Estimates, from a fitted model

For each compound: ML-estimated band gap [eV]; ML-estimated melting temperature [kelvin]; ML-estimated high-frequency dielectric constant; ML-estimated heat of formation [eV/atom]
Cs₆Yb₂Mn₉Cl₂O₁₄ | 2.65, 1517, 3.57, -2.24
BaHfN1.88As0.12 | 1.78, 2056, 6.7, -1.51
Rb₃Sc₉PdSe₁₇ | 1.12, 1512, 7.0, -1.72
Ca₂ZnP₂ | 1.85, 1596, 8.0, -1.08
Tl4P2S11 | 2.31, 760, 5.8, -0.33
Na₂CdGe₁.₉Sn₀.₁S₆ | 2.73, 925, 4.45, -0.81
Fe2ZnI8 | 2.60, 636, 4.98, -0.44
Rb₄Mn₄GeTe₁₂ | 0.66, 899, 7.8, -0.60
V₂.₁Ba₀.₉O₅ | 1.56, 1664, 3.86, -2.79
Cl₆Pb₄Se [Imm2] | 2.89, 800, 5.7, -1.09
CLYB | 5.88, 984, 3.05, -2.18
Hg₀.₉Cd₀.₁Te | 0.15, 904, 13.2, -0.20
CsBa₆Sr₂Sb₅S₂₀ | 2.27, 1195, 5.1, -1.38
KSr2SbS4 [Fmm2] | 2.26, 1321, 5.2, -1.59
Pb₃Sb₀.₈Ta₁.₂S₈ | 1.46, 1143, 9.3, -0.64
Ba₀.₉₇Rb₀.₀₃Li₂SnSe₄ | 2.21, 1211, 5.2, -1.31